At the ML-DFT-r2SCAN level, the (110) surface plane of ZrSi [P2₁3] shows a surface energy of 1.53 J/m².
According to ML-DFT-r2SCAN, Hf and Ti on each other's sites in HfTi [Fd-3m] (charge: 0) has an energy to exchange two nearby atoms of 0.21 eV.
At the ML-r2SCAN+rVV10 level, the C49-type ZrSi₂ (111)–Fe (110) interface (remark: this method failed a lab check) shows a work of separation of 3.60 J/m².
According to ML-DFT-r2SCAN, the (100) surface plane of Ba₂IrAu [P2₁/m] has a surface energy of 0.41 J/m².
According to ML-r2SCANh, CaMgCdAs₂ [C2/c] has a predicted band gap of 1.79 eV.
According to ML-r2SCAN+rVV10, Zn₂GaSeNO [P4̄2m] has a shear modulus of 52 GPa.
According to ML-DFT-r2SCAN, Ti₂Te₆Mo₂₉N₆ [P6₃/mmc] has a shear modulus of 76 GPa.
According to ML-DFT-HSE06, Ni3W2Ge(PS4)6 [R3] has a predicted band gap of 1.22 eV.
At the ML-HSE06+D3 level, (NO₂)₈(IF₆)(AsF₆)₇ [Cmmm] shows a predicted band gap of 4.04 eV.
According to ML-r2SCAN+D3, a-Te₄₇S₂₉Sb₁₅Si₉ (remark: a learned potential made the glass) has a formation energy of -0.15 eV/atom.
At the ML-DFT-r2SCAN level, the (100) surface of NaHgPS4 [Pna21] shows a surface energy of 0.20 J/m².
At the ML-DFT-r2SCAN level, amorphous Al₂O₃/Ta₂O₅-doped SiO₂ (16.7 mol% Al₂O₃ and 2.4 mol% Ta₂O₅) (remark: a learned potential made the glass) shows a formation energy of -2.95 eV/atom.